formula & symmetry & theory & Debye sound velocity v_D [km s⁻¹] \\
\hline
Ca4YTa9In3N14 & P-31m, trigonal & ML-r²SCAN & 3.64 \\
Ba3Ir2Zn4 & C2/m, monoclinic & ML-r²SCAN & 1.62 \\
GdCrSO6 & P-31c, trigonal & ML-r2SCAN+U & 4.17 \\
NiMg14ZnO16 & P2_1, monoclinic & ML-r²SCAN & 6.25 \\
SrCaCuAu & Amm2 & ML-r2SCAN+rVV10 & 1.98 \\
Cu2Pd6Al & Fmmm, orthorhombic & ML-r²SCAN & 2.57 \\
K2RbMnF7 & Pbca, orthorhombic & ML-r2SCAN+U & 2.35 \\
Tl4VMo3Au3S11 & R3m, rhombohedral & ML-r²SCAN & 1.68 \\
TiReSi & P-62m, hexagonal & ML-r²SCAN & 4.18 \\
Y2RuCoC & P4/mmm, tetragonal & ML-r²SCAN & 3.46 \\
ZrTi2Pd9 & P4/mmm & ML-r²SCAN & 3.27 \\
Sc2RuAg3 & P4/mmm, tetragonal & ML-r²SCAN & 2.55 \\
YbNiBCl & Cmcm, orthorhombic & ML-r²SCAN & 2.43 \\
Nb2AlAs3 & P-4m2, tetragonal & ML-r²SCAN & 3.97 \\
Y2CoGe4 & Amm2 & ML-r²SCAN & 3.17 \\
C4H4CdN6S4 & C2/c, monoclinic & ML-r2SCAN+rVV10 & 1.97 \\
Mn8VW9O29 & P1 & ML-r2SCAN+U & 3.08 \\
LaPt5Al2 & Immm, orthorhombic & ML-r²SCAN & 2.37 \\
Ba2Rh2Pd & C2/c & ML-r²SCAN & 1.82 \\
RbAlSi3O8 & P-1 & ML-r²SCAN & 3.75 \\
Sm2Au2Cd & P4/mbm & ML-r²SCAN & 1.67 \\
MnTaO3 & P-1, triclinic & ML-r2SCAN+U & 3.08 \\
ScNiRhAu & Pmmm & ML-r²SCAN & 2.98 \\
CrPt5 & C2/m & ML-r²SCAN & 2.35 \\
AgScMo2O8 & C2/m & ML-r²SCAN & 2.67 \\
GaNb4Te8 & R3m, rhombohedral & ML-r2SCAN+rVV10 & 2.31 \\
HfTc4Ru5 & P4/mmm, tetragonal & ML-r²SCAN & 3.58 \\
Ra4Ta3VO12 & Im-3m, cubic & ML-r2SCAN+U & 3.49 \\
BaSrZnSi & F-43m, cubic & ML-r²SCAN & 2.60 \\
Ti2As & P-62m, hexagonal & ML-r²SCAN & 3.96 \\
SrMnC & P4/nmm & ML-r²SCAN & 3.02 \\
Pb2Se3 & Pnma & ML-r2SCAN+rVV10 & 1.58 \\